Estimates for ideal, clean interfaces

compound	functional	remark	result
silver indium selenide (110) with a tin (100) overlayer	estimated r2SCAN+rVV10	this method failed a lab check: work of separation	work per unit area to separate the interface into two free surfaces 0.62 J/m2
SrZn2As2 (10-11) with a cobalt digermanide (110) overlayer	estimated r2SCAN+rVV10	this method failed a lab check: work of separation	work per unit area to separate the interface into two free surfaces 1.19 J/m2
zirconium dihydride (112) with a Nb2AlC (10-10) overlayer	estimated r2SCAN+rVV10	-	work per unit area to separate the interface into two free surfaces 1.68 J/m2
SmRh (111) with a titanium disilicide (010) [Fddd] overlayer	estimated r2SCAN+rVV10	-	work per unit area to separate the interface into two free surfaces 3.72 J/m2
Hf5Ge3 (0001) with a diiridium phosphide (111) overlayer	estimated r2SCAN+rVV10	-	work per unit area to separate the interface into two free surfaces 4.4 J/m2
TaNi3 (100) with a gold (111) overlayer	estimated r2SCAN+rVV10	-	work per unit area to separate the interface into two free surfaces 3.53 J/m2
lead selenide (100) with a Pd13Te3 (100) overlayer	estimated r2SCAN+rVV10	this method failed a lab check: work of separation	work per unit area to separate the interface into two free surfaces 1.46 J/m2
Fm-3m NiSi2(111) on I4/mcm Fe2B(101)	estimated r2SCAN+rVV10	-	work per unit area to separate the interface into two free surfaces 3.73 J/m2
ruthenium aluminide (110) on fluorite-type nickel disilicide (110)	estimated r2SCAN+rVV10	this method has passed no lab check, and failed one on pairs that react	reversible work per unit area to separate the interface into two free surfaces 4.12 J/m2
yttrium hexaboride (110) with an YGe (010) overlayer	estimated r2SCAN+rVV10	-	work per unit area to separate the interface into two free surfaces 2.85 J/m2
thallium (0001) on Hf-terminated aluminium diboride-type hafnium diboride (0001)	estimated r2SCAN+rVV10	this method has passed no lab check, and failed one on pairs that react	reversible work per unit area to separate the interface into two free surfaces 2.36 J/m2
In6WO12 (0001) with a Ba3P2O8 (0001) overlayer	estimated r2SCAN+rVV10	-	work per unit area to separate the interface into two free surfaces 0.47 J/m2
P63/mmc Tm(10-10) on Pnnm Pd2B(101)	estimated r2SCAN+rVV10	-	work per unit area to separate the interface into two free surfaces 3.78 J/m2
LaRh (111) with a Zr2InN (0001) overlayer	estimated r2SCAN+rVV10	-	work per unit area to separate the interface into two free surfaces 3.02 J/m2
sodium chloride (100) with a Co2AlSi2 (0001) overlayer	estimated r2SCAN+rVV10	this method failed a lab check: work of separation	work per unit area to separate the interface into two free surfaces 0.3 J/m2
ScRh3 (100) with a nickel diantimonide (010) overlayer	estimated r2SCAN+rVV10	-	work per unit area to separate the interface into two free surfaces 3.1 J/m2